Output of a DFT surrogate for possibly hypothetical materials (not first-principles results).

ML-r2SCAN+rVV10 run on Ba2F12RhRu [Cc] finished: magnetization = 0.086 T
ML-r2SCAN+U run on Fe2K4Mo3O14 [R3m] finished: magnetization = 0.000 T
ML-r2SCAN+U run on Ba2O5V2 [P4/mmm] finished: magnetization = 0.000 T
ML-r2SCAN run on Ga9Rh2Ru7TiV [P4mm] finished: magnetization = 0.018 T
ML-r2SCAN+rVV10 run on Mn5S6Sc2Se4Y3 [C2/c] finished: magnetization = 0.003 T
ML-r2SCAN+U run on Ge15Ni16O48W [P1] finished: magnetization = 0.026 T
ML-r2SCAN run on Co5Ru [P-62m] finished: magnetization = 1.661 T
ML-r2SCAN run on MnCo2Zn [Amm2] finished: magnetization = 1.594 T
ML-r2SCAN+U run on CuNi2MoO6 [P-1] finished: magnetization = 0.001 T
ML-r2SCAN run on Ca2Co2Fe [Immm] finished: magnetization = 0.000 T
ML-r2SCAN run on La4NaNi15 [R-3m] finished: magnetization = 0.113 T
ML-r2SCAN+U run on F2K3O5U2 [Cmcm] finished: magnetization = 0.125 T
ML-r2SCAN+U run on La2Cu2S5 [Pna21] finished: magnetization = 0.009 T
ML-HSE06 run on YCo(BO3)2 [R-3] finished: magnetization = 0.000 T
ML-r2SCAN run on Fe2NbV2 [I4/mmm] finished: magnetization = 0.330 T
ML-r2SCAN+rVV10 run on Gd3OSi [Pm-3m] finished: magnetization = 0.026 T
ML-r2SCAN run on Ti4ZnFe8B6N6 [Pnma] finished: magnetization = 0.169 T
ML-r2SCAN run on AlMnO3 [P63cm] finished: magnetization = 0.001 T
ML-r2SCAN+rVV10 run on ClPuTe [Pmmn] finished: magnetization = 0.625 T
ML-r2SCAN+U run on AgMn2(VO4)2 [P-1] finished: magnetization = 0.502 T
ML-r2SCAN run on KLi2Ca4Fe8As8P4 [C2/m] finished: magnetization = 0.000 T
ML-r2SCAN+U run on Ge2HgNiO6 [C2/c] finished: magnetization = 0.000 T
ML-r2SCAN run on AlLi2MnSe4 [Cmcm] finished: magnetization = 0.260 T
ML-r2SCAN run on Ga3MnPd13V2 [P3m1] finished: magnetization = 0.030 T